Estimates for ideal, clean interfaces

With ML-estimated r2SCAN+rVV10, we obtain for tetragonal BaTe3(001) with a face-centered cubic Rh(100) overlayer (remark: this method failed a lab check: work of separation) a work of separation of 2.3 J/m².
Calculations on I4/mmm SnF4(001) on R-3m NaLuS2(0001) with ML-estimated r2SCAN+rVV10 yield a work of separation of 0.5 J/m².
With ML-estimated r2SCAN+rVV10, we obtain for hexagonal Dy(10-10) with a D03-ordered Fe3Al(100) overlayer a work of separation of 3.2 J/m².
Calculations on hexagonal Nb3S4(11-20) with a hexagonal Zr(0001) overlayer with ML-estimated r2SCAN+rVV10 yield a work of separation of 2.8 J/m².
Calculations on Cu3Au-type HfIr3(111) with a hexagonal Ru(10-11) overlayer with ML-estimated r2SCAN+rVV10 yield a work of separation of 5.8 J/m².
Calculations on tetragonal CaHCl(001) with a cubic RbMnF3(100) overlayer with ML-estimated r2SCAN+rVV10 yield a work of separation of 0.4 J/m².
With ML-estimated r2SCAN+rVV10, we obtain for cubic PbF2(111) with an orthorhombic RuB2(100) overlayer (remark: this method failed a lab check: work of separation) a work of separation of 1.1 J/m².
Calculations on cubic BeS(100) with a cubic V3Si(100) overlayer with ML-estimated r2SCAN+rVV10 (remark: this method failed a lab check: work of separation) yield a work of separation of 2.3 J/m².
Calculations on rhombohedral Ni3C(11-23) with a tetragonal HfSiS(001) overlayer with ML-estimated r2SCAN+rVV10 yield a work of separation of 1.9 J/m².
Calculations on monoclinic Ni3Sn4(001) with a tetragonal TaMoN(001) overlayer with ML-estimated r2SCAN+rVV10 yield a work of separation of 1.7 J/m².
With ML-estimated r2SCAN+rVV10, we obtain for tetragonal Zr3GeO8(101) with a tetragonal Nb5Te4(110) overlayer (remark: this method failed a lab check: work of separation) a work of separation of 1.1 J/m².
Calculations on B2 NdZn(100) with a tetragonal W2B(001) overlayer with ML-estimated r2SCAN+rVV10 yield a work of separation of 3.7 J/m².
Calculations on hexagonal Hf(0001) with a rhombohedral Y2C(10-14) overlayer with ML-estimated r2SCAN+rVV10 yield a work of separation of 2.4 J/m².
Calculations on I41md NbP(001) on Pm-3m ThRh3(100) with ML-estimated r2SCAN+rVV10 yield a work of separation of 5.2 J/m².
With ML-estimated r2SCAN+rVV10, we obtain for cubic NaCl(110) with an orthorhombic CsPbBr3(010) overlayer a work of separation of 0.4 J/m².
With ML-estimated r2SCAN+rVV10, we obtain for P21/m Nb2Se3(10-1) on P-3m1 Ba3MgNb2O9(11-20) (remark: this method failed a lab check: work of separation) a work of separation of 0.9 J/m².
With ML-estimated r2SCAN+rVV10, we obtain for I4/mmm SrGa4(103) on I4/m Ti5Se4(110) a work of separation of 0.9 J/m².
With ML-estimated r2SCAN+rVV10, we obtain for α-V3S(100) with a hexagonal Zn(0001) overlayer a work of separation of 2.3 J/m².
With ML-estimated r2SCAN+rVV10, we obtain for Pm-3m UO3(100) on F-43m NbFeSb(110) a work of separation of 1.9 J/m².
Calculations on Pmmn Cu3Ge(100) on P63/mmc Ti(10-10) with ML-estimated r2SCAN+rVV10 yield a work of separation of 3.6 J/m².
With ML-estimated r2SCAN+rVV10, we obtain for orthorhombic FeB(001) with a monoclinic CuAl(001) overlayer a work of separation of 3.2 J/m².
Calculations on orthorhombic AuSn4(010) with a W5Si3-type V5Si3(100) overlayer with ML-estimated r2SCAN+rVV10 yield a work of separation of 2.7 J/m².
With ML-estimated r2SCAN+rVV10, we obtain for cubic LaSe(100) with an orthorhombic CaTi2O4(001) overlayer a work of separation of 1.1 J/m².
With ML-estimated r2SCAN+rVV10, we obtain for a W(110)/Ti-terminated CaTiO3(010) stack (remark: this method failed a lab check: a work of adhesion's change between two substrates) a work of separation of 2.7 J/m².